These calculated values have been blurred a little, so none is exact.

Note on O in an interfacial interstitial site of the Ge-on-Si0.25Ge0.75(001) heterostructure (1.59 x 10^14 cm^-2) (remark: the alloy is an ordered stand-in): segregation energy (from the interior of Ge) with approximate r²SCAN is -1.8 eV.
Approximate HSE06 + spin-orbit coupling electron barrier from the first layer into the second for the Ga0.375Al0.625Sb/Al0.125In0.875As interface (substrate: InAs(001)): about -1.1 eV.
Within approximate r²SCAN, the segregation energy per defect for the Si-doped Ir Σ3(111) GB (substitution at the compact site) comes to about -0.51 eV.
The table lists the approximate r²SCAN+rVV10 work of separation for a film of HfGe2(021) (Cmcm) on Cu3Sn(001) (Pmmn) as 1.47 J/m².
The approximate r²SCAN (VASP, relaxed) value of the segregation energy from the bulk for arsenic replacing silicon at site 8, surrounded by 3 Ti, 1 Ge and 1 Si, in an amorphous Ti0.50(Si,Ge)0.50 film contacting Si0.5Ge0.5 (sample 7) is -1.6 eV.
At the approximate HSE06 level, the binding energy (positive if they attract) (Si_Hf(0) + v_Zr(0) → Si_Hf–v_Zr(0)) for silicon substituting for hafnium complexed with a missing zirconium atom in HZO (HfZrO4) (Pc, atomically ordered alloy) (remark: Si_Hf–v_Zr(0) can rearrange into a lower defect; the host may rearrange around Si_Hf–v_Zr(0); Si_Hf–v_Zr can rearrange into a lower defect; v_Zr(0) can rearrange into a lower defect; the host may rearrange around v_Zr(0); v_Zr can rearrange into a lower defect) is 1.1 eV.
This section concerns diffusion of interstitial germanium in α-quartz silica (P3221, neutral) (remark: r2SCAN's barrier changed by +0.38 eV from the smaller supercell to the larger, so it may not be converged in the cell's size; The lowest form's or the saddle's largest moves, in the smaller cell and then in HSE06, add up to over 0.8 Å, so HSE06's value is less sure), whose upper bound on the migration barrier (in all three dimensions) in approximate r²SCAN is about 1.39 eV.
Entry for fluorine substituting for oxygen complexed with interstitial oxygen in alpha-alumina (R-3c) (remark: F_O–O_i(0) has rearranged away from the named sites; F_O–O_i(-1) has rearranged away from the named sites): approximate HSE06 metastable transition level below conduction band (0/-1) = 5.50 eV.
We report the approximate r²SCAN vacancy formation energy for diffusion of ruthenium-site titanium via ruthenium vacancies in hcp ruthenium (P63/mmc) as about 2.62 eV.
[approximate r²SCAN] The lowest energy found relative to the nearest pair (charge +2, 4.41 Å apart) for antimony substituting for germanium complexed with antimony substituting for germanium in rutile germanium dioxide is about -0.2 eV.
Estimated lowest energy found relative to the nearest pair (charge -1, 4.51 Å apart) for a missing calcium atom complexed with a missing fluorine atom in alpha-calcium fluoride (approximate r²SCAN): 0.35 eV.
Result for a missing arsenic atom complexed with a hydrogen interstitial in zinc-blende gallium arsenide (F-43m) (remark: v_As–H_i can rearrange into a lower defect; v_As can rearrange into a lower defect), approximate HSE06 level, binding energy (positive if they attract) (Fermi level at the valence band's top): 1.2 eV.
The approximate HSE06 prediction for the segregation energy (from the interior of Ge) of a substitutional B impurity (Ge or Si site) at the Ge-on-Si(001) interface (1.69 x 10^14 cm^-2) is about 0.15 eV.
If you need the valence offset (film less substrate) for a CaZnF4(001) (I41/a)/Zr3GeO8(001) (I-42m) stack, approximate r²SCAN+rVV10 with HSE06 band edges gives about -1.30 eV.
Entry for substitutional phosphorus complexed with interstitial carbon in diamond (carbon): approximate HSE06 binding energy (positive if they attract) (P_C(+1) + C_i(+1) → P_C–C_i(+2)) = about 0.00 eV.
With approximate r²SCAN, the migration barrier (in all three dimensions) for diffusion of interstitial vanadium in rhombohedral yttrium oxyfluoride (R-3m, +2 charge state, unpaired electrons: 3) (remark: r2SCAN's barrier changed by +0.32 eV from the smaller supercell to the larger, so it may not be converged in the cell's size; In r2SCAN the search met a form with two or more host atoms on other elements' sites, 3.3 eV under the path's top) is 4.01 eV.
Applied to Ge on Al's site next to Mg on Al's site in alpha-Al2O3 (R-3c), approximate r²SCAN gives the binding energy (positive if they attract) (Ge_Al(-1) + Mg_Al(-1) → Ge_Al–Mg_Al(-2)) as -0.45 eV.
With the approximate r²SCAN (VASP, relaxed, spin orbit: False) functional, the segregation energy from the bulk for In for Si in plane 3 (site 1, with 4 Si as neighbours) at a contact of amorphous Ti0.50Si0.50 on Si, sample 11 works out to -0.6 eV.
